Estimates, from a fitted model

compound | ML-estimated bandgap [electron-volts]
Sn$_{0.02}$Ni$_{0.98}$Cr$_2$S$_4$: 0.72
TlGaP$_2$S$_6$: 2.79
Ce$_{0.94}$La$_{0.06}$N (Fm$\bar{3}$m): 0.88
CsMnSi2O6: 2.73
KEuGeO$_4$ (P2$_1$): 3.17
Cu8GeTe6: 0.62
Sb4S5F2: 1.98
K$_2$ZnSiTe$_4$: 1.79